Properties predicted by machine learning for known or invented materials (not calculations):

Calculations on glassy Al₀.₅₂Y₀.₂₆Sc₀.₁₄La₀.₀₈O₁.₅ with ML-r²SCAN+rVV10 (remark: a learned potential made the glass) yield a density ρ of 4.15 g/cm³.
With ML-HSE06 + SOC, we obtain for Ga₀.₈₇₅In₀.₁₂₅As/Al₀.₉₃₇₅Ga₀.₀₆₂₅As₀.₆₂₅P₀.₃₇₅ on GaAs(001) (remark: this method failed a lab check) a CBM of Al₀.₉₃₇₅Ga₀.₀₆₂₅As₀.₆₂₅P₀.₃₇₅ relative to In₀.₁₂₅Ga₀.₈₇₅As of 0.10 eV.
Calculations on Al₂O₄Zn (space group Fd-3m, No. 227) with ML-PBEsol+U (remark: without LO-TO splitting) yield a highest optical phonon frequency at Γ of 756 cm^-1.
With ML-r²SCAN+rVV10 with HSE06 band edges, we obtain for the Ru(0001)–Pb-terminated PbTiO₃(100) (tetragonal perovskite type) interface an n-type barrier height of 1.05 eV.
With ML-r²SCAN, quasi-harmonic to first order, we obtain for As₂Mg₂NiPd (space group Ibam, No. 72) a mean linear thermal expansion coefficient at room temperature from r2SCAN of 17.2 ×10⁻⁶ K⁻¹.
With ML-r²SCAN, we obtain for Ti8InFeSbRu (space group Cmmm) a G of 59 GPa.
Calculations on chromium at the gallium position (Cr(Ga)) in GaInO₆Zn₃ (space group R3m, No. 160) with ML-r²SCAN with HSE06 band edges (remark: further charges may be stable) yield a (+/0) level relative to the valence band maximum of 1.76 eV.
With ML-HSE06, we obtain for the Bi₆O₈S(01-12) surface (space group R-3, No. 148) (from the bulk band edges) an ionization potential (IP) of 5.21 eV.